Values estimated by a neural network for materials that may not exist

ML-r2SCAN with hybrid band edges run on amorphous Ti0.6Ca0.4O1.6/4H-SiC insulator-semiconductor interface (remark: a learned potential made the glass; this method failed a lab check) finished: conduction band offset (Ti0.6Ca0.4O1.6 relative to 4H-SiC) = -0.27 eV
ML-r2SCAN with hybrid band edges run on amorphous Mg0.6Zr0.4O0.85N0.37/InGaAs2 insulator-semiconductor interface (remark: a learned potential made the glass; this method failed a lab check) finished: conduction band offset (Mg0.6Zr0.4O0.85N0.37 relative to InGaAs2) = 2.10 eV
ML-r2SCAN with hybrid band edges run on amorphous Al0.5Y0.5O1.29N0.14/GaAs insulator-semiconductor interface (remark: a learned potential made the glass; this method failed a lab check) finished: conduction band offset (Al0.5Y0.5O1.29N0.14 relative to GaAs) = 1.96 eV
ML-r2SCAN with hybrid band edges run on amorphous Nb0.6Sm0.4O2.3/1L WS2 insulator-semiconductor interface (remark: a learned potential made the glass; this method failed a lab check; 4f levels left out) finished: conduction band offset (Nb0.6Sm0.4O2.3 relative to WS2) = 0.89 eV
ML-r2SCAN with hybrid band edges run on amorphous CeO2/4H-SiC insulator-semiconductor interface (remark: a learned potential made the glass; this method failed a lab check) finished: conduction band offset (CeO2 relative to 4H-SiC) = -0.28 eV
ML-r2SCAN with hybrid band edges run on amorphous DyTaO4/GaAs insulator-semiconductor interface (remark: a learned potential made the glass; this method failed a lab check; 4f levels left out) finished: conduction band offset (DyTaO4 relative to GaAs) = 1.69 eV
ML-r2SCAN with hybrid band edges run on amorphous Al0.9Ge0.1O1.55/1L MoS2 insulator-semiconductor interface (remark: a learned potential made the glass; this method failed a lab check) finished: conduction band offset (Al0.9Ge0.1O1.55 relative to MoS2) = 1.92 eV
ML-r2SCAN with hybrid band edges run on amorphous B0.7Sr0.3O1.35/InAs insulator-semiconductor interface (remark: a learned potential made the glass; this method failed a lab check) finished: conduction band offset (B0.7Sr0.3O1.35 relative to InAs) = 4.31 eV
ML-r2SCAN with hybrid band edges run on amorphous Zr0.9La0.1O1.19N0.51 on Ge (remark: a learned potential made the glass; this method failed a lab check) finished: conduction band offset (Zr0.9La0.1O1.19N0.51 relative to Ge) = 1.55 eV
ML-r2SCAN with hybrid band edges run on amorphous Tb0.8B0.2O1.5 on 4H-SiC (remark: a learned potential made the glass; this method failed a lab check; 4f levels left out) finished: conduction band offset (Tb0.8B0.2O1.5 relative to 4H-SiC) = 0.36 eV
ML-r2SCAN with hybrid band edges run on amorphous Ti0.8Ga0.2O1.9/GaN insulator-semiconductor interface (remark: a learned potential made the glass; this method failed a lab check) finished: conduction band offset (Ti0.8Ga0.2O1.9 relative to GaN) = 0.80 eV
ML-r2SCAN with hybrid band edges run on amorphous Hf0.6In0.4O1.8/4H-SiC insulator-semiconductor interface (remark: a learned potential made the glass; this method failed a lab check) finished: conduction band offset (Hf0.6In0.4O1.8 relative to 4H-SiC) = -0.71 eV